1. Sr3CaSe4 in Cmmm: ML-r²SCAN+rVV10 and r²SCAN hole polaron mass 1.1 m_e
2. KHoSe2 in P-42_1m, No. 113: ML-r²SCAN+rVV10 and r²SCAN hole polaron mass 1.2 m_e
3. KMgAlCd3Te6 in I-42d: ML-r²SCAN+rVV10 and r²SCAN hole polaron mass 0.8 m_e
4. LiYCaTe2Se in Cmcm, No. 63: ML-r²SCAN+rVV10 and r²SCAN hole polaron mass 0.7 m_e
5. ThSn4Te2Br5N in P-1: ML-DFT-r2SCAN hole polaron mass 1.1 m_e
6. ordered BaGe0.5Sn0.5O3 in Fm-3m, No. 225: ML-DFT-r2SCAN hole polaron mass 5 m_e
7. Y4N2Te3 in P1, No. 1: ML-DFT-r2SCAN hole polaron mass 0.7 m_e
8. CaYAgTe3 in P21/m: ML-r²SCAN+rVV10 and r²SCAN hole polaron mass 0.6 m_e
9. Cu2KCsGeTe4 in P2/c, No. 13: ML-DFT-r2SCAN hole polaron mass 1.0 m_e
10. UScCoO6 in P312, No. 149: ML-r²SCAN+U hole polaron mass 5 m_e
11. Zn2GeZrN4 in Pmn2_1, No. 31: ML-DFT-r2SCAN hole polaron mass 1.9 m_e
12. C13H16S5 in P21: ML-r²SCAN+rVV10 and r²SCAN hole polaron mass 6 m_e
13. La3Ge6N11 in P4bm, No. 100: ML-DFT-r2SCAN hole polaron mass 2.8 m_e
14. Bi2Zn2S5 in P6_3mc, No. 186: ML-r²SCAN+rVV10 and r²SCAN hole polaron mass 1.4 m_e
15. HgIn2Al6Se9 in Fd-3m, No. 227: ML-r²SCAN+rVV10 and r²SCAN hole polaron mass 0.9 m_e
16. Hg6Cs2S7 in P4_2nm, No. 102: ML-r²SCAN+rVV10 and r²SCAN hole polaron mass 2.0 m_e
17. Sr3CaB2Te4S3 in Cmmm: ML-r²SCAN+rVV10 and r²SCAN hole polaron mass 0.9 m_e
18. LaGa3B4O12 in R32, No. 155: ML-DFT-r2SCAN hole polaron mass 12 m_e
19. BeZnO2 in I-42d, No. 122: ML-DFT-r2SCAN hole polaron mass 3.3 m_e
20. Cu6TaNbSe8 in P-4m2: ML-r²SCAN+rVV10 and r²SCAN hole polaron mass 0.8 m_e
21. ScNa2SmO2Se2 in P-1, No. 2: ML-DFT-r2SCAN hole polaron mass 2.2 m_e
22. Sc3Ge6N11 in P4bm, No. 100: ML-DFT-r2SCAN hole polaron mass 2.6 m_e
23. ScSbTe3 in R3m, No. 160: ML-r²SCAN+rVV10 and r²SCAN hole polaron mass 0.6 m_e
24. ordered Zr0.5Ti0.5Sn2O6 in C2/m, No. 12: ML-DFT-r2SCAN hole polaron mass 3.3 m_e